crystal & symmetry & system & functional & remark & result \\
\hline
Li14AsPN8 & P-43m & - & ML-r2SCAN & - & hole mass 2.19 m_e \\
AuAg3Te2 & I4132 & interstitial silver & ML-HSE06 & further charges may be stable & transition level above valence band (+1/0) 0.78 eV \\
Te0.38Si0.25Al0.22Se0.15 glass & - & - & ML-r2SCAN+rVV10 & a learned potential made the glass & density 4.09 g/cm³ \\
glassy Zr0.93B0.07 & - & - & ML-r2SCAN & a learned potential made the glass & formation energy 0.07 eV/atom \\
BaMg3C4O12 & R32 & samarium-for-magnesium substitution & ML-HSE06 & further charges may be stable; 4f levels left out & transition level above valence band (0/-1) 5.43 eV \\
Sn2VNb3C2 & P3m1 & - & ML-r2SCAN & - & plasma energy in r2SCAN 4.79 eV \\
La0.62Sr0.26Si0.08Ti0.04O1.43 glass & - & - & ML-r2SCAN & a learned potential made the glass & predicted gap with tail states 3.65 eV \\
Zn2CoO4 & I-42d & (101) surface, from the bulk band edges & ML-HSE06 & - & ionization energy 7.37 eV \\
amorphous SiO2/HfO2 stack with an oxide layer whose cations are 75% praseodymium and 25% lead & - & - & ML-r2SCAN & a learned potential made the glass; this method failed a lab check; the HfO2 is largely crystalline & threshold shift -0.717 V \\
Zn8MgBa3O12(0001) surface & P3m1 & - & ML-r2SCAN & - & ionization energy 3.74 eV \\
BaSe & Fm-3m & Se migration by the interstitial mechanism, path: the easiest & ML-HSE06 on a learned potential's paths & - & migration barrier 0.25 eV \\
Sn0.5Zn0.25Ga0.25O1.63 glass & - & - & ML-r2SCAN+rVV10 & a learned potential made the glass & density 6.14 g/cm³ \\
amorphous As24Si10Te66 & - & - & ML-r2SCAN+D3 & a learned potential made the glass & formation energy 0.09 eV/atom \\
Sc7AcO12 & R3 & scandium monovacancy, at the chemical potential limit most favorable to the defect & ML-r2SCAN with HSE06 band edges & further charges may be stable & formation energy with Fermi level in mid gap 0.77 eV \\
Ga16SiGe7Se8 & Aem2 & - & ML-r2SCAN+rVV10, quasi-harmonic to first order & - & mean linear thermal expansion at 300 K by r2SCAN 7.5 10⁻⁶/K \\
Pb2Hf6Ga3Sb4Br & P-6m2 & - & ML-r2SCAN & - & shear modulus 31.4 GPa \\